Estimated by a model fitted to DFT

Compound  Functional  Remark  Separation work [J m⁻²]
V(110) on GeO2(0001) (quartz structure)  ML-estimated r²SCAN+rVV10  this method failed a lab check: a work of adhesion's change between two substrates  2.9